Surrogate-model predictions

| Compound | Symmetry | Case | Method | Result |
|---|---|---|---|---|
| LaAlO3 | R-3c | Pd_int carrying total charge +2, rhombohedral | surrogate r2SCAN | migration enthalpy 2.59 eV |
| TiO2 | - | -1 state of interstitial As atoms, rutile | ML-estimated r2SCAN | activation energy for migration 1.09 eV |
| ZrO2 | - | C atom at an interstitial site carrying total charge +4, tetragonal | ML-HSE06 | migration barrier 1.36 eV |
| HfO2 | Pca21 | interstitial In in the +3 charge state, polar orthorhombic | ML-r2SCAN | migration enthalpy 2.02 eV |
| GaP | F-43m | La interstitial, q = +3, zinc-blende | ML-estimated r2SCAN | diffusion barrier 1.43 eV |
| AlN | P63mc | C migration by the interstitial mechanism, wurtzite, charge 0 | estimated r2SCAN | hopping barrier for long-range diffusion 2.07 eV |
| ZnSe | F-43m | Fe hopping via vacancies, zinc-blende, on Zn's site, paired with a vacancy of Zn, charge +1 | ML-predicted r2SCAN | migration barrier 1.67 eV |
| θ-Al2O3 | - | Ba substituting Al and migrating via a Al vacancy, q = -4 | ML-r2SCAN | migration barrier 2.99 eV |